Machine-learning estimates, not calculations

Compound  Space group  System  Method  Remark  Result
monoclinic hafnium oxide  P2$_1$/c  Nb–Be complex ($\mathrm{Nb_{Hf}}$–$\mathrm{Be_{Hf}}$)  ML-estimated HSE06  shallow levels aren't counted  transition level above valence band (-2/-3) 4.96 eV
alpha-alumina  R$\bar{3}$c  Na–Br complex ($\mathrm{Na_{Al}}$–$\mathrm{Br_{O}}$)  ML-predicted HSE06  shallow levels aren't counted  transition level above valence band (+4/+2) 0.17 eV
monoclinic ZrO2  P21/c  Re on Zr's site next to interstitial N  ML-HSE06  shallow levels aren't counted  transition level above valence band (+5/+4) 1.19 eV
4H-silicon carbide  P6$_3$mc  Na–C complex ($\mathrm{Na_{i}}$–$\mathrm{C_{i}}$)  estimated HSE06  shallow levels aren't counted  transition level above valence band (+1/0) 1.76 eV
monoclinic ordered Hf$_{0.5}$Zr$_{0.5}$O$_2$  Pc  Sr–In complex ($\mathrm{Sr_{Hf}}$–$\mathrm{In_{Hf}}$), an ordered alloy  ML-estimated HSE06  shallow levels aren't counted  transition level above valence band (+1/0) 0.61 eV
GaAs (gallium arsenide)  -  K–Cu complex ($\mathrm{K_{i}}$–$\mathrm{Cu_{i}}$)  surrogate HSE06  shallow levels aren't counted  transition level above valence band (+2/0) 0.99 eV
h-BN  P63/mmc  Y on B's site next to interstitial O  ML-estimated HSE06  shallow levels aren't counted  transition level above valence band (0/-1) 2.93 eV
GaN (gallium nitride)  -  Na–As complex ($\mathrm{Na_{i}}$–$\mathrm{As_{Ga}}$)  ML-estimated HSE06  shallow levels aren't counted  transition level above valence band (+3/+1) 1.85 eV
rutile TiO2  P42/mnm  B on Ti's site next to P on O's site  surrogate HSE06  shallow levels aren't counted  transition level above valence band (+4/+2) 2.26 eV
wurtzite AlN  P63mc  C on N's site next to interstitial Fe  ML-predicted HSE06  shallow levels aren't counted  transition level above valence band (+1/0) 2.34 eV
monoclinic gallium oxide  -  Sc–C complex ($\mathrm{Sc_{Ga}}$–$\mathrm{C_{O}}$)  ML-predicted HSE06  shallow levels aren't counted  transition level above valence band (-1/-2) 3.91 eV
zircon-type ZrSiO$_4$  -  In–Cl complex ($\mathrm{In_{Zr}}$–$\mathrm{Cl_{O}}$)  ML-estimated HSE06  shallow levels aren't counted  transition level above valence band (+1/0) 0.38 eV
2H-molybdenum disulfide  P6$_3$/mmc  N–Ga complex ($\mathrm{N_{S}}$–$\mathrm{Ga_{Mo}}$)  ML-estimated HSE06  shallow levels aren't counted  transition level above valence band (0/-1) 0.27 eV
cubic yttrium oxide  -  H–Sr complex ($\mathrm{H_{i}}$–$\mathrm{Sr_{Y}}$)  ML-estimated HSE06  shallow levels aren't counted  transition level above valence band (0/-2) 3.82 eV
α-quartz silica  P3$_2$21  vanadium at an interstitial site neighboring Ga at the Si position  surrogate HSE06  shallow levels aren't counted  transition level above valence band (0/-1) 6.58 eV
Si (silicon)  -  Si–Cr complex ($\mathrm{Si_{i}}$–$\mathrm{Cr_{i}}$)  ML-estimated HSE06  shallow levels aren't counted  transition level above valence band (+1/0) 0.42 eV